Estimates, from a fitted model

Each compound, then its ML-estimated volume per atom [Å^3]
K5Fe3F14: 14.5
Si6Nb5: 15.3
Yb0.95Y0.05B4: 9.9
CaTe2P4: 25
Yb16Rh13 (P-62m): 20
LuNi2Sn2C (I4/mmm): 16.1
CsEu3Cl0.75F9.25: 16.7
CTlPO5: 14.3
CeB2Rh2Co: 12.6
Y1.6Pr0.4MgGe2: 23
Ir2Ni0.95Os0.05Sb: 14.5
YNi4Cr2Ge6: 14.3
Na6ZnBr8: 28
VSe1.9S0.1: 19.8
KDyGe (P4/nmm): 31
NCl3O4F10: 14.5
BaCoF6K0.05Na0.95: 14.5
Ba2Hf3Ge3: 26
Rb2Ti0.99Sn0.01Ge3O9: 14.5
CdEu2Ti2O7: 12.7
NbGaSe4: 25
Sb2SnO6: 13.0
LiH2Au3O5F2: 11.8
GeH6C2S: 12.5
FeAlSe3: 22
Sr4Ge3S9Cl2: 26
Li2Cd3(SO3)4: 13.9
SrHCO4: 11.9
RbCuP2SO11: 13.8
Ba3CuPtO6 (C2/c): 15.6
Li2SrP2O7: 12.4
Eu2Gd2S5: 25